Be3InAlO6 [R-3c] by ML-DFT (r2SCAN) -> electron effective mass 0.5 m₀
SrAg4Bi2 [R-3m], (21-34) surface by ML-DFT (r2SCAN) -> vacuum work function 3.8 eV
CdBeS2 [P-4m2], (112) surface, from the bulk band edges by ML-hybrid DFT (HSE06) -> ionization potential 6.5 eV
Ba0.5Sr0.5Zr0.25Sn0.75O3/Pb0.5Sr0.5ZrO3 heterostructure grown on BiIn0.75Lu0.25O3(001) by an ML model of a dielectric-dependent hybrid with spin–orbit coupling (remark: this method failed a lab check) -> electron barrier from the first layer into the second layer 0.7 eV